crystal; symmetry; method; electron effective mass [m_e]
Li2CeNd2US8; P21/c; ML-r2SCAN+rVV10; 9
Ba3Ac2YSnTe4Br9; P2; ML-r2SCAN+rVV10; 0.9
C14H14TiN4O4; Iba2; ML-r2SCAN+rVV10; 9
CsHS2O6F2; C2/c; ML-r²SCAN; 0.6